Inset: the potassium vanadium iodide KVI6; ML-estimated relative permittivity = 8.5.

The ML-estimated ε_0 of Ca2Zn(ClO)2 (room temperature) is 13.6.